Values estimated by a neural network:

[ML-r²SCAN shifted to the HSE06 gap] orthorhombic cesium aluminum hydride: refractive index at 589 nm (along c) = 1.63
[ML-r²SCAN+rVV10 shifted to the HSE06 gap] ScSI (Pmmn): refractive index at 589 nm (along c) = 2.43
[ML-r²SCAN shifted to the HSE06 gap] Li2ZrSe2S (Immm): refractive index at 589 nm (along c) = 3.12
[ML-r²SCAN+rVV10 shifted to the HSE06 gap] Ca2ZnO2H2 (I4/mmm): refractive index at 589 nm (along c) = 1.99